Estimated by a model fitted to DFT

zinc blende Si$_{0.5}$Ge$_{0.5}$ [#216], Ge vacancy complexed with Pt at the Ge position, atomically ordered alloy by surrogate HSE06 -> binding energy (positive if bound) for E$_{F}$ at the VBM 0.92 eV
monoclinic HfO$_{2}$, Fe interstitial complexed with Mg at the Hf position by ML-estimated HSE06 -> binding energy (positive if bound) for Fermi level at the host's own trapped hole's level 0.1 eV
SiC [P63mc], Ru migration by the interstitial mechanism, 4H, charge +4 by ML-predicted HSE06 -> migration barrier 3.03 eV
alpha-quartz SiO2 [P3221], Ge on Si's site next to Na on Si's site by ML-estimated HSE06 (remark: shallow levels aren't counted) -> charge-state transition level (-1/-2) referenced to the VBM 3.43 eV
cubic Y$_{2}$O$_{3}$ [#206], vanadium interstitial complexed with Cl at the O position by estimated HSE06 (remark: shallow levels aren't counted) -> charge-state transition level (+4/+3) referenced to the VBM 2.01 eV
monoclinic ZrO$_{2}$, Si at the Zr position complexed with Ge at the Zr position by ML-predicted HSE06 -> binding energy (positive if bound) for Ge$_{\mathrm{Zr}}$′′ + Si$_{\mathrm{Zr}}^{×}$ → (Ge$_{\mathrm{Zr}}$-Si$_{\mathrm{Zr}}$)′′ 0.57 eV
alpha-Al$_{2}$O$_{3}$, Te at the O position complexed with Cl at the O position by ML-HSE06 (remark: shallow levels aren't counted) -> charge-state transition level (+2/+1) under the CBM 6.28 eV
hexagonal La$_{2}$O$_{3}$, C$_{\mathrm{i}}$ diffusion, q=0 by ML-estimated r2SCAN -> migration barrier 1.54 eV
2H-WSe$_{2}$, Se self-interstitial complexed with Li at the W position by ML-estimated HSE06 -> binding energy (positive if bound) for Li$_{\mathrm{W}}$′′′ + Se$_{\mathrm{i}}^{×}$ → (Li$_{\mathrm{W}}$-Se$_{\mathrm{i}}$)′′′ 0.42 eV
zinc-blende GaAs [F-43m], As on Ga's site next to Sn on Ga's site by ML-predicted HSE06 -> binding energy (positive if bound) for E$_{F}$ at the VBM -0.58 eV
monoclinic ordered Hf$_{0.5}$Zr$_{0.5}$O$_{2}$ [#7], Si at the Zr position complexed with S at the O position, atomically ordered alloy by ML-estimated HSE06 -> binding energy (positive if bound) for neutral defects 1.6 eV
2H-WS$_{2}$, Zn at the W position complexed with Ti at the W position by ML-HSE06 -> binding energy (positive if bound) for Ti$_{\mathrm{W}}^{×}$ + Zn$_{\mathrm{W}}^{×}$ → (Ti$_{\mathrm{W}}$-Zn$_{\mathrm{W}}$)$^{×}$ 0.45 eV
diamond cubic Si, Ni interstitial complexed with the Cu interstitial by ML-estimated HSE06 -> binding energy (positive if bound) for neutral defects 0.18 eV
zinc blende ZnS [#216], Cl at the S position complexed with As at the Zn position by ML-estimated HSE06 -> binding energy (positive if bound) for As$_{\mathrm{Zn}}^{•}$ + Cl$_{\mathrm{S}}^{•}$ → (As$_{\mathrm{Zn}}$-Cl$_{\mathrm{S}}$)$^{••}$ -0.23 eV
zircon-type ZrSiO$_{4}$, Sn$_{\mathrm{i}}$ diffusion, q=+4 by surrogate r2SCAN -> migration barrier 1.29 eV
TiO2 [I41/amd], Zn migration by the vacancy mechanism, anatase, on Ti's site, paired with a vacancy of Ti, charge -6 by ML-HSE06 -> migration barrier 2.07 eV
diamond-cubic Ge, Si$_{\mathrm{i}}$ diffusion, q=-2 by surrogate r2SCAN -> migration barrier 0.71 eV
β-Si$_{3}$N$_{4}$ [#176], Sn at the Si position complexed with C at the Si position by surrogate HSE06 -> binding energy (positive if bound) for C$_{\mathrm{Si}}^{•}$ + Sn$_{\mathrm{Si}}^{×}$ → (C$_{\mathrm{Si}}$-Sn$_{\mathrm{Si}}$)$^{•}$ 0.6 eV
sinoite (Si$_{2}$N$_{2}$O), Si-on-N antisite complexed with Se at the N position by ML-predicted HSE06 (remark: shallow levels aren't counted) -> charge-state transition level (0/-2) referenced to the VBM 5.38 eV
wurtzite ZnO, Mo$_{\mathrm{i}}$ diffusion, q=+3 by ML-estimated r2SCAN -> migration barrier 1.21 eV
cubic C [#227], substitutional vanadium atom complexed with a substitutional Ga atom by estimated HSE06 -> binding energy (positive if bound) for E$_{F}$ at midgap 1.2 eV
α-GaN, Mo at the Ga position complexed with Cl at the N position by surrogate HSE06 (remark: shallow levels aren't counted) -> charge-state transition level (+3/+2) referenced to the VBM 1.23 eV
rock salt MgO, Mg-vacancy-assisted migration of Mg-site As, q=-1 by estimated r2SCAN -> migration barrier 2.54 eV
beta-Ga2O3 [C2/m], N on O's site next to interstitial Na by surrogate HSE06 -> binding energy (positive if bound) for N$_{\mathrm{O}}^{×}$ + Na$_{\mathrm{i}}^{•}$ → (N$_{\mathrm{O}}$-Na$_{\mathrm{i}}$)$^{•}$ -0.02 eV
rutile SnO$_{2}$, Re at the Sn position complexed with Mg at the Sn position by surrogate HSE06 -> binding energy (positive if bound) for neutral defects 5.05 eV
3C-GaP, O interstitial complexed with the F interstitial by estimated HSE06 -> binding energy (positive if bound) for F$_{\mathrm{i}}$′ + O$_{\mathrm{i}}^{×}$ → (F$_{\mathrm{i}}$-O$_{\mathrm{i}}$)′ 0.46 eV
rock salt TiN, Ti-vacancy-assisted migration of Ti-site O by estimated r2SCAN -> migration barrier 4.09 eV
monoclinic InGaZnO$_{4}$ [#10], O vacancy complexed with Sb at the Zn position, atomically ordered alloy by estimated HSE06 -> binding energy (positive if bound) for Sb$_{\mathrm{Zn}}^{•}$ + V$_{\mathrm{O}}^{••}$ → (Sb$_{\mathrm{Zn}}$-V$_{\mathrm{O}}$)$^{•••}$ 0.35 eV
wurtzite AlN, Sc at the Al position complexed with Cd at the Al position by ML-estimated HSE06 -> binding energy (positive if bound) for Cd$_{\mathrm{Al}}$′ + Sc$_{\mathrm{Al}}^{×}$ → (Cd$_{\mathrm{Al}}$-Sc$_{\mathrm{Al}}$)′ 0.03 eV
zinc blende BN, K interstitial complexed with Zn at the B position by surrogate HSE06 -> binding energy (positive if bound) for neutral defects 5.97 eV
rhombohedral LaAlO3 [R-3c], Se on O's site next to interstitial Al by ML-estimated HSE06 (remark: shallow levels aren't counted) -> charge-state transition level (+5/+3) referenced to the VBM 0.82 eV
bixbyite In2O3 [Ia-3], Be on In's site next to Be on In's site by estimated HSE06 -> binding energy (positive if bound) for Be$_{\mathrm{In}}^{•}$ + Be$_{\mathrm{In}}^{•}$ → (Be$_{\mathrm{In}}$-Be$_{\mathrm{In}}$)$^{••}$ 1.02 eV